ML estimates

ML-HSEsol gives Na12BiHg12As11Se36 in Cm, monoclinic a predicted band gap of 1.7 eV.
ML-HSE06 gives Ca2Mn8Co3O23 in Pbam, orthorhombic a predicted band gap of 2.5 eV.
ML-HSE06 gives Na2ZnPbSn4 in Cc, monoclinic a predicted band gap of 0.4 eV.
ML-PBE0 predicts that Ca24Mg7NiO32 in C2/m, monoclinic has a predicted band gap of 5.5 eV.
ML-HSE06 predicts that NaYGeS4 in P212121 has a predicted band gap of 3.4 eV.
ML-HSE06 predicts that Li2HfTeO6 in R-3, rhombohedral has a predicted band gap of 5.2 eV.
ML-HSE06 gives ordered K2Te0.5Se2.5 in P2_1/m, monoclinic a predicted band gap of 1.5 eV.
ML-DD-r²SCANH with spin-orbit coupling predicts that RaPbZr2O6 in R3 has a predicted band gap of 4.9 eV.
ML-G0W0 with spin-orbit coupling predicts that AgLu3S5 in C2/m has a predicted band gap of 2.5 eV.
ML-HSE06+D3 predicts that PrSBr in Pbca, orthorhombic (remark: 4f levels left out) has a predicted band gap of 3.4 eV.
ML-HSE06 gives NaCa3Y5GeO13 in P1, triclinic a predicted band gap of 5.0 eV.
ML-HSE06+D3 gives Sb2SeS2 in Pnma a predicted band gap of 1.1 eV.
ML-HSE06 predicts that BiAsSe3 in R3m, rhombohedral has a predicted band gap of 0.8 eV.
ML-HSE06 gives In2SiTe6 in C2/c, monoclinic a predicted band gap of 1.4 eV.
ML-HSE06 gives Y6CoTe3O2 in C2/m, monoclinic a predicted band gap of 0.0 eV.
ML-evGW0 gives NaCuHPd2F8 in Cc, monoclinic a predicted band gap of 3.5 eV.